Estimates, from a fitted model

For each compound: ML-estimated total thermal conductivity [W/(cm K)]; ML-estimated formation energy [eV/atom]; ML-estimated atomic volume Ω [Å³]; ML-estimated shear modulus [GPa]
BaSb12Co4 | 0.030 -0.25 23.1 56
YKSb | 0.042 -0.8 32.5 19.7
Ti₅As₄O₂₀ | 0.042 -2.4 12.60 45.4
NaGaSe₂ | 0.016 -1.0 24.2 14.1
Rb₃Zr₂Bi₂I₆Cl₁₁ | 0.0039 -1.5 35.1 6.8
Sc₃InSe | 0.073 -1.0 21.8 46.4
MnMgF6 | 0.049 -3.0 12.12 38.5
Ba₂CuO₃ | 0.020 -2.3 17.09 44.2
Cd0.2Mg0.8SnAs2 | 0.027 -0.33 27.2 23.2
Co6.8Ni2.2S8 | 0.066 -0.52 14.39 51
HoMg₂P₂ | 0.055 -1.1 20.8 51
Mn(CrSe₂)₂ (I-4) | 0.026 -0.75 20.9 28.0
CdGa₆O₁₀ | 0.068 -2.2 11.16 64
Nd₂SeS₂ | 0.023 -2.4 25.4 33.7
Sc₀.₀₃Cr₀.₉₇AgSe₂ | 0.0050 -0.55 20.7 22.4
LiY0.25Lu0.75F4 (I41/a) | 0.040 -4.0 11.72 35.6